Calculated results with some random noise added

crystal	case	theory	remark	result
ferroelectric orthorhombic HfO2	(Al_Hf–Ta_Hf) defect complex	approximate HSE06	-	binding energy Eb (Al_Hf⁻¹ + Ta_Hf⁺¹ ⇌ (Al_Hf-Ta_Hf)⁰, positive if bound) 0.87 eV
α-Al2O3	(Si_Al–Ti_Al) defect complex	approximate HSE06	some electrons of Si_Al(-3) may be the host's own	binding energy Eb (EF at the CBM, positive if bound) -0.26 eV